Estimates for ideal, clean interfaces

Cd(0001) in contact with Ta₂C(011̄1) was studied in ML-estimated r²SCAN+rVV10 (remark: this method has passed no lab check, and failed one on pairs that react), where its work of separation W_sep equals 2.03 J/m².
a film of hexagonal LiPd(101̄0) on hexagonal Nd(0001) was studied in ML-estimated r²SCAN+rVV10, where its work of separation W_sep equals 2.91 J/m².
a film of cubic Ca(111) on tetragonal Ba₂HfS₄(110) was studied in ML-estimated r²SCAN+rVV10 (remark: this method failed a lab check: work of separation), where its work of separation W_sep equals 1.18 J/m².
Within ML-estimated r²SCAN+rVV10, a film of hexagonal Mo₂GaC(0001) on cubic InP(111)A (remark: this method failed a lab check: work of separation) is found to have a work of separation W_sep of 3.44 J/m².
a film of orthorhombic Pt₂Ge₃(100) on cubic PtAs₂(110) was studied in ML-estimated r²SCAN+rVV10 (remark: this method failed a lab check: work of separation), where its work of separation W_sep equals 2.25 J/m².
Within ML-estimated r²SCAN+rVV10, a film of hexagonal MoC(101̄0) on cubic Au(111) is found to have a work of separation W_sep of 2.5 J/m².
Within ML-estimated r²SCAN+rVV10, a film of orthorhombic YSi(001) on tetragonal MnPt(110) is found to have a work of separation W_sep of 2.84 J/m².
a film of hexagonal Hf₅Ge₃(101̄1) on cubic Pb(111) was studied in ML-estimated r²SCAN+rVV10, where its work of separation W_sep equals 2 J/m².
a film of cubic PrCd(100) on cubic Si(100) was studied in ML-estimated r²SCAN+rVV10 (remark: this method failed a lab check: work of separation), where its work of separation W_sep equals 3.66 J/m².
a film of hexagonal PtSn(101̄0) on trigonal HfTe₂(0001) was studied in ML-estimated r²SCAN+rVV10, where its work of separation W_sep equals 0.49 J/m².
Within ML-estimated r²SCAN+rVV10, a film of cubic TaIr₃(100) on cubic ThSe(100) is found to have a work of separation W_sep of 3.26 J/m².
Within ML-estimated r²SCAN+rVV10, a film of rhombohedral BiI₃(0001) on cubic CaF₂(111) is found to have a work of separation W_sep of 0.2 J/m².
a film of rhombohedral Bi₃Se₄(0001) on rhombohedral NaInS₂(101̄4) was studied in ML-estimated r²SCAN+rVV10 (remark: this method failed a lab check: work of separation), where its work of separation W_sep equals 0.29 J/m².
R-3 BaSnF6(11-20) on R-3m SrNiF6(10-10) was studied in ML-estimated r²SCAN+rVV10, where its work of separation W_sep equals 0.24 J/m².
a film of hexagonal TiB₂(101̄1) on hexagonal Pt₂B(0001) was studied in ML-estimated r²SCAN+rVV10, where its work of separation W_sep equals 3.85 J/m².
Within ML-estimated r²SCAN+rVV10, P63/mcm Hf5Al3N(10-11) on Fm-3m CoSi2(111) is found to have a work of separation W_sep of 3.15 J/m².
Zn(0001) in contact with Ta₂O₅(111) was studied in ML-estimated r²SCAN+rVV10 (remark: this method failed a lab check: a work of adhesion's change between two substrates), where its work of separation W_sep equals 0.41 J/m².
a film of orthorhombic HfTe₅(010) on hexagonal PdTe(101̄1) was studied in ML-estimated r²SCAN+rVV10, where its work of separation W_sep equals 0.53 J/m².
a film of cubic NbC(100) on cubic Ir₃Ge₇(100) was studied in ML-estimated r²SCAN+rVV10, where its work of separation W_sep equals 1.57 J/m².
Within ML-estimated r²SCAN+rVV10, a film of cubic Pt(111) on orthorhombic Pd₃B(110) is found to have a work of separation W_sep of 3.58 J/m².
a film of tetragonal LaOF(101) on cubic ZnSe(111)A was studied in ML-estimated r²SCAN+rVV10, where its work of separation W_sep equals 0.84 J/m².
Within ML-estimated r²SCAN+rVV10, a film of cubic ScPt₃(100) on tetragonal BaZrN₂(001) (remark: this method failed a lab check: work of separation) is found to have a work of separation W_sep of 2.11 J/m².
Within ML-estimated r²SCAN+rVV10, a film of cubic YRh₂(100) on cubic VIr₃(100) is found to have a work of separation W_sep of 5.11 J/m².
Within ML-estimated r²SCAN+rVV10, a film of cubic NdZn(110) on tetragonal CuInSe₂(110) (remark: this method failed a lab check: work of separation) is found to have a work of separation W_sep of 1.71 J/m².
a film of monoclinic TaSb₂(201̄) on cubic Cu(111) was studied in ML-estimated r²SCAN+rVV10, where its work of separation W_sep equals 2.09 J/m².
P-62m TaN(10-11) on Cmcm YSi(010) was studied in ML-estimated r²SCAN+rVV10, where its work of separation W_sep equals 2.24 J/m².
Cr(110) on OsO2(110) (rutile structure) was studied in ML-estimated r²SCAN+rVV10 (remark: this method has passed no lab check, and failed one on pairs that react), where its work of separation W_sep equals 3.97 J/m².
Within ML-estimated r²SCAN+rVV10, a film of cubic TiRu(111) on cubic GaP(111)B (remark: this method failed a lab check: work of separation) is found to have a work of separation W_sep of 3.87 J/m².
Fm-3m Al(111) on Fm-3m TiC(100) was studied in ML-estimated r²SCAN+rVV10, where its work of separation W_sep equals 2.09 J/m².
Within ML-estimated r²SCAN+rVV10, Sc(0001) in contact with V-terminated V₂AlC(0001) (remark: this method has passed no lab check, and failed one on pairs that react) is found to have a work of separation W_sep of 3.92 J/m².
a film of tetragonal TiAlN₂(001) [rock salt (100)] on tetragonal TiAl₃(112) was studied in ML-estimated r²SCAN+rVV10, where its work of separation W_sep equals 2.16 J/m².
a film of tetragonal AgGaSe₂(101) on rhombohedral CuCrO₂(11̄02) was studied in ML-estimated r²SCAN+rVV10, where its work of separation W_sep equals 1.05 J/m².